Values estimated by a neural network for known or invented materials (not simulated directly):

ML-r2SCAN+rVV10 with HSE06 band edges run on Pb (111)–Hf-terminated orthorhombic perovskite-type SrHfO3 (101) interface finished: electron barrier = 2.6 eV
ML-r2SCAN+rVV10 with HSE06 band edges run on CuPd (110)–fluorite-type ThO2 (111) interface finished: electron barrier = 2.9 eV
ML-r2SCAN+rVV10 with HSE06 band edges run on Cu(111) on LaScO3(001) (orthorhombic perovskite structure) finished: electron barrier = 2.5 eV
ML-r2SCAN+rVV10 with HSE06 band edges run on Pd (001)–HfO2 (−111) (baddeleyite type) interface finished: electron barrier = 2.6 eV
ML-r2SCAN+rVV10 with HSE06 band edges run on Ta(110) on MgTiO3(0001) (ilmenite structure) finished: electron barrier = 0.4 eV
ML-r2SCAN+rVV10 with HSE06 band edges run on Ta(110) on In2O3(01−12) (corundum structure) finished: electron barrier = -0.7 eV
ML-r2SCAN+rVV10 with HSE06 band edges run on Ag (111)–rutile-type SnO2 (110) interface finished: electron barrier = -0.3 eV
ML-r2SCAN+rVV10 with HSE06 band edges run on Fe (110)–rock salt-type BaO (001) interface finished: electron barrier = 0.7 eV
ML-r2SCAN+rVV10 with HSE06 band edges run on TiN (001)–HfO2 (210) (polar orthorhombic hafnia type) interface finished: electron barrier = 1.8 eV
ML-r2SCAN+rVV10 with HSE06 band edges run on AgMg (110)–scheelite-type PbWO4 (001) interface finished: electron barrier = 0.9 eV
ML-r2SCAN+rVV10 with HSE06 band edges run on Mo (110)–BaO-terminated cubic perovskite-type BaZrO3 (001) interface finished: electron barrier = 1.0 eV
ML-r2SCAN+rVV10 with HSE06 band edges run on Cu(111) on Li2O(111) (antifluorite structure) finished: electron barrier = 5.1 eV
ML-r2SCAN+rVV10 with HSE06 band edges run on Al3Sc (111)–orthorhombic perovskite-type YAlO3 (100) interface finished: electron barrier = 2.8 eV
ML-r2SCAN+rVV10 with HSE06 band edges run on Fe (110)–K2NiF4-type Sr2TiO4 (001) interface finished: electron barrier = 0.0 eV
ML-r2SCAN+rVV10 with HSE06 band edges run on Pb (111)–ilmenite-type ZnTiO3 (0001) interface finished: electron barrier = 1.8 eV
ML-r2SCAN+rVV10 with HSE06 band edges run on Os(0001) on Si2N2O(010) (sinoite structure) finished: electron barrier = 4.3 eV
ML-r2SCAN+rVV10 with HSE06 band edges run on Ag (001)–bixbyite-type Sc2O3 (110) interface finished: electron barrier = 2.4 eV
ML-r2SCAN+rVV10 with HSE06 band edges run on Zn (0001)–Al2O3 (01−12) (corundum type) interface finished: electron barrier = 3.7 eV
ML-r2SCAN+rVV10 with HSE06 band edges run on Sb (0001)–rhombohedral trifluoride-type AlF3 (11−20) interface finished: electron barrier = 1.6 eV
ML-r2SCAN+rVV10 with HSE06 band edges run on Rh (111)–Ca-terminated orthorhombic perovskite-type CaZrO3 (010) interface finished: electron barrier = 2.4 eV
ML-r2SCAN+rVV10 with HSE06 band edges run on Sb (0001)–TiO2-terminated cubic perovskite-type BaTiO3 (001) interface finished: electron barrier = 0.6 eV
ML-r2SCAN+rVV10 with HSE06 band edges run on Os(0001) on ScN(001) (rock salt structure) finished: electron barrier = 0.0 eV
ML-r2SCAN+rVV10 with HSE06 band edges run on CuZn(110) on LiCl(110) (rock salt structure) finished: electron barrier = 4.1 eV
ML-r2SCAN+rVV10 with HSE06 band edges run on AgMg (110)–β-YF3-type YF3 (010) interface finished: electron barrier = 2.8 eV